Output of a DFT surrogate for real and hypothetical materials:

Crystal	Symmetry	Method	Remark	Result
NiSi2O5	Pbcn	ML-r²SCAN+U	-	electron effective mass 24 m_e
Zn0.9375Mg0.0625Se/MgS0.875Se0.125 on GaAs(001)	-	ML-HSE06 + spin-orbit coupling	this method failed a lab check	hole barrier from the first layer into the second 1.4 eV